Compound	Symmetry	Case	Theory	Remark	Result
monoclinic ordered Ga0.75Al0.25N	#8	copper-for-gallium substitution (Cu_Ga)	an ML model of the study of a defect (r2SCAN, against HSE06's band edges)	further charges may be stable	defect's formation energy in mid-gap, under the growth that favours it 3.8 eV
orthorhombic SnO(SeO3)	#46	-	ML-r2SCAN meta-GGA	-	electronic permittivity 3.6
orthorhombic PbUO4 (lead uranate)	#57	hydrogen interstitial defect (H_i)	ML-r2SCAN with HSE06 band edges	further charges may be stable	transition level above valence band (+1/0) 1.8 eV
rhombohedral copper indium tin oxide (CuIn2SnO6)	#146	-	ML-r2SCAN meta-GGA	-	electronic permittivity by r2SCAN 5.0
orthorhombic barium praseodymium zinc antimonide (Ba4Pr6Zn9Sb14)	#62	-	ML-r2SCAN+rVV10	4f levels left out	predicted band gap 0.0 eV
amorphous HfTiO4 on MoTe2 monolayer	-	-	ML-r2SCAN with hybrid band edges	a learned potential made the glass; this method failed a lab check	electron barrier 0.6 eV
Sc3Tl3Zn2CdSe9	P4/n	-	ML-r2SCAN meta-GGA	-	formation energy -1.2 eV/atom
Ca3Ba2Cu6	P4/nmm	-	ML-r2SCAN+rVV10	-	bulk modulus 29 GPa
Pb(111)/N-terminated ε-Fe2N-structured Ta2N(−12−11) interface	-	-	ML-r2SCAN+rVV10	this method failed a lab check	work of separation 1.5 J/m²
triclinic cerium zirconium oxide (CeZr3O8)	#1	-	ML-r2SCAN, quasi-harmonic to first order	-	mean linear thermal expansion at 300 K by r2SCAN 8 10⁻⁶/K
triclinic Ba16Sn7CS32	#1	neutral missing sulfur atom (V_S), S-rich growth conditions	ML-r2SCAN+rVV10	-	formation energy 0.9 eV
tetragonal Y-Ag-Au-Ga compound Y2Ag3AuGa4	#115	-	ML-r2SCAN meta-GGA	-	plasma frequency 5.6 eV
film of α-Pt2Si(100) on tetragonal CuInS2(101)	-	-	ML-r2SCAN+rVV10	this method failed a lab check	work of separation 1.3 J/m²
K3OH	Pm-3m	interstitial K, in the growth that favours it most	ML-r2SCAN+rVV10 with HSE06 band edges	further charges may be stable	formation energy with Fermi level in mid gap 1.0 eV
Fm-3m ErSb(100) on Pnma CuSbS2(001)	-	-	ML-r2SCAN+rVV10	this method failed a lab check	work of separation 0.7 J/m²
tetragonal Rb3Ba2SrNb3Se12	#100	-	ML-r2SCAN+rVV10	-	mean lattice thermal conductivity with one isotope of each element at 300 K by the Boltzmann equation in r2SCAN 0.3 W/(m K)